Estimated by a model fitted to DFT

tetragonal Dy$_2$O$_2$Te(101)/rhombohedral Sb$_2$Te$_3$(0001) interface by surrogate r²SCAN+rVV10 → ideal work of separation 0.43 J/m2
corundum-type In$_2$O$_3$(0001) covered by Hf(0001) by surrogate r²SCAN+rVV10 (remark: this method failed a lab check: a work of adhesion's change between two substrates) → ideal work of separation 4.9 J/m2
orthorhombic PdGe(011)/orthorhombic BaAg$_2$(011) interface by surrogate r²SCAN+rVV10 → ideal work of separation 1.75 J/m2
L12 VIr$_3$(110)/hexagonal LiO(11$\bar{2}$0) interface by surrogate r²SCAN+rVV10 (remark: this method failed a lab check: work of separation) → ideal work of separation 4.65 J/m2
orthorhombic W$_2$C(101)/trigonal MgAl$_2$C$_2$(0001) interface by surrogate r²SCAN+rVV10 (remark: this method failed a lab check: work of separation) → ideal work of separation 2.88 J/m2
Pm-3n Nb3Au(100) on Pm-3n V3Si(100) by surrogate r²SCAN+rVV10 → ideal work of separation 4.3 J/m2
monoclinic Ta$_6$S(001)/trigonal BeF$_2$(10$\bar{1}$0) interface by surrogate r²SCAN+rVV10 (remark: this method failed a lab check: work of separation) → ideal work of separation 0.93 J/m2
cubic Ir$_3$Ge$_7$(100)/rock-salt HgPo(100) interface by surrogate r²SCAN+rVV10 → ideal work of separation 1.12 J/m2
cubic ScS(100)/cubic Mo$_3$Ge(100) interface by surrogate r²SCAN+rVV10 → ideal work of separation 2 J/m2
YPO$_4$(100) covered by Pb(001) by surrogate r²SCAN+rVV10 (remark: this method failed a lab check: a work of adhesion's change between two substrates) → ideal work of separation 0.38 J/m2
tetragonal NbP(101)/tetragonal HgI$_2$(001) interface by surrogate r²SCAN+rVV10 (remark: this method failed a lab check: work of separation) → ideal work of separation 1.19 J/m2
I4/mmm TiGa3(101) on Fm-3m ScS(100) by surrogate r²SCAN+rVV10 → ideal work of separation 1.24 J/m2
rhombohedral CrCl$_3$(0001)/hexagonal InN(10$\bar{1}$0) interface by surrogate r²SCAN+rVV10 → ideal work of separation 0.37 J/m2
hexagonal Nb$_2$GaC(10$\bar{1}$0)/bcc Mo(110) interface by surrogate r²SCAN+rVV10 → ideal work of separation 2.88 J/m2
Pnma GdScO3(100) on Pnma LaRhO3(001) by surrogate r²SCAN+rVV10 → ideal work of separation 3.04 J/m2
cubic AcH$_2$(111)/tetragonal Nb$_5$Te$_4$(100) interface by surrogate r²SCAN+rVV10 → ideal work of separation 0.62 J/m2
MAX-phase Ti$_2$GaN(0001)/cubic MgS(100) interface by surrogate r²SCAN+rVV10 (remark: this method failed a lab check: work of separation) → ideal work of separation 1.87 J/m2
hexagonal TaSi$_2$(0001)/cubic Ge(111) interface by surrogate r²SCAN+rVV10 (remark: this method failed a lab check: work of separation) → ideal work of separation 2.23 J/m2
cubic Cu$_3$Au(100)/cubic VN(100) interface by surrogate r²SCAN+rVV10 → ideal work of separation 1.97 J/m2
WC-type ZrTe(10$\bar{1}$0)/tetragonal ZrO$_2$(100) interface by surrogate r²SCAN+rVV10 (remark: this method failed a lab check: work of separation) → ideal work of separation 0.41 J/m2
cubic CoAl$_2$O$_4$(100)/perovskite YScO$_3$(100) interface by surrogate r²SCAN+rVV10 → ideal work of separation 2.64 J/m2
fcc Rh(111)/orthorhombic CaH$_2$(100) interface by surrogate r²SCAN+rVV10 (remark: this method failed a lab check: work of separation) → ideal work of separation 2.48 J/m2
β-gallia-type Ga$_2$O$_3$(010) covered by Hf(0001) by surrogate r²SCAN+rVV10 (remark: this method failed a lab check: a work of adhesion's change between two substrates) → ideal work of separation 4.26 J/m2
bcc Mo(100)/trigonal Ge$_2$Sb$_2$Te$_5$(0001) interface by surrogate r²SCAN+rVV10 (remark: this method failed a lab check: work of separation) → ideal work of separation 2.69 J/m2
P4/mmm TiAlN2(001) [rock salt (100)] on P63/mmc SrAgP(10-12) by surrogate r²SCAN+rVV10 (remark: this method failed a lab check: work of separation) → ideal work of separation 1.35 J/m2
P21/m Nb2Se3(10-1) on Fd-3m LaMg2(110) by surrogate r²SCAN+rVV10 → ideal work of separation 1.67 J/m2
I4/mmm Pt2Si(101) on Pnma TiSi(210) by surrogate r²SCAN+rVV10 → ideal work of separation 2.7 J/m2
Fddd InOF(100) on R-3c CaCO3(0001) by surrogate r²SCAN+rVV10 → ideal work of separation 1.29 J/m2
cubic LaMg(110)/tetragonal CuInSe$_2$(110) interface by surrogate r²SCAN+rVV10 (remark: this method failed a lab check: work of separation) → ideal work of separation 1.96 J/m2
hexagonal Mg(10$\bar{1}$1)/orthorhombic RbO(001) interface by surrogate r²SCAN+rVV10 (remark: this method failed a lab check: work of separation) → ideal work of separation 0.23 J/m2
I4/mmm NbGa3(001) on P-3m1 Rb2PtC2(10-10) by surrogate r²SCAN+rVV10 (remark: this method failed a lab check: work of separation) → ideal work of separation 0.45 J/m2
orthorhombic Nb$_3$B$_4$(001)/hexagonal Pd$_2$Si(11$\bar{2}$1) interface by surrogate r²SCAN+rVV10 → ideal work of separation 3.75 J/m2